Estimated by a model fitted to DFT

InGaZnO4 (P2/m), La on In's site next to Sr on Ga's site, an ordered alloy / ML-predicted HSE06 hybrid DFT / E_b (La_In⁰ + Sr_Ga⁺ -> (La_In-Sr_Ga)⁺, isolated defects minus complex): 0.16 eV
α-quartz silica (P3₂21), Li at the Si position neighboring K at the Si position (Li_Si–K_Si) / ML-predicted HSE06 hybrid DFT / E_b (K_Si²⁻ + Li_Si⁻ -> (K_Si-Li_Si)³⁻, isolated defects minus complex): 2.03 eV
diamond cubic silicon (Fd-3m), Zn on a lattice site neighboring In on a lattice site (Zn_Si–In_Si) / ML-estimated HSE06 hybrid DFT / E_b (Fermi level at the conduction band minimum, isolated defects minus complex): -0.25 eV
wurtzite aluminum nitride (P6₃mc), interstitial Fe neighboring Y at the Al position (Feᵢ–Y_Al) / estimated HSE06 hybrid DFT / E_b (Fermi level in the middle of the gap, isolated defects minus complex): 0.27 eV
cubic scandium oxide, Y at the Sc position neighboring Ag at the Sc position (Y_Sc–Ag_Sc) / surrogate HSE06 hybrid DFT / E_b (Ag_Sc⁰ + Y_Sc⁰ -> (Ag_Sc-Y_Sc)⁰, isolated defects minus complex): 0.23 eV
2H-WS2 (P63/mmc), Be on W's site next to interstitial Co / ML-predicted HSE06 hybrid DFT / E_b (Be_W²⁻ + Coᵢ⁺ -> (Be_W-Coᵢ)⁻, isolated defects minus complex): 1.54 eV
ordered Hf₀.₅Zr₀.₅O₂ (Pc), Zn at the Hf position neighboring Mg at the Hf position (Zn_Hf–Mg_Hf), long-range-ordered alloy / estimated HSE06 hybrid DFT / E_b (Fermi level in the middle of the gap, isolated defects minus complex): -0.45 eV
sinoite (disilicon dinitride oxide), interstitial Li neighboring an O-on-N antisite defect (Liᵢ–O_N) / estimated HSE06 hybrid DFT / E_b (O_N⁻ + Liᵢ⁺ -> (O_N-Liᵢ)⁰, isolated defects minus complex): 2.11 eV